Estimates from a network trained on simulations for materials that may not exist (not first-principles results).

- (11-22) hexagonal Mn3GaPt8 surface (P6/mmm): ML-DFT-r2SCAN surface energy σ 1.75 J/m²
- cubic Sc2Ti2O7 (Fd-3m), Sc_Ti–Ti_Sc double antisite, charge: 0: ML-DFT-r2SCAN energy required to interchange two atoms on nearby lattice sites 0.95 eV
- a-B0.7Ga0.3O1.5 deposited on SiGe: ML-r²SCAN with hybrid band edges (remark: a learned potential made the glass; this method failed a lab check) conduction band offset Ec(B0.7Ga0.3O1.5) − Ec(SiGe) 2.26 eV
- Pt4H8Ge2O4 (Pbca): ML-r²SCAN+rVV10 conduction-band effective mass 0.70 mₑ
- triclinic AcGd3Zn2Ir2O12 (P-1): ML-DFT-r2SCAN predicted band gap 0.13 eV
- (20-1) monoclinic Hf5As2S4 surface (C2/m): ML-RPBE E_ads of OH (RPBE) -1.19 eV
- I4/mmm La2BiO2(101) on F-43m BeS(100): ML-r²SCAN+rVV10 with HSE06 band edges (remark: this method failed a lab check) Schottky barrier height for electrons 1.49 eV
- MgPtF6 (P-1), Mg and Pt on each other's sites, charge: 0: ML-DFT-r2SCAN energy required to interchange two atoms on nearby lattice sites 2.28 eV
- tetragonal Ba2Nb5Sb3Mo4Au2 (P4mm): ML-DFT-r2SCAN bulk modulus B0 84 GPa
- Ca2ZnS3 (Immm): ML-DFT-HSE06 predicted band gap 2.72 eV
- (100) monoclinic Sc4Se5S surface (C2/m): ML-r²SCAN+rVV10 surface energy σ 0.52 J/m²
- orthorhombic Sc5Ga6Al (Immm): ML-DFT-r2SCAN formation energy from the elements -0.59 eV atom⁻¹